A fitted model's guesses (not simulated directly):

With ML-r2SCAN+U shifted to the HSE06 gap, we obtain for CdCaCoF7 (Pnma) an ideal solar cell efficiency η (thickness L = 0.5 μm, direct absorption) of 0.1 %.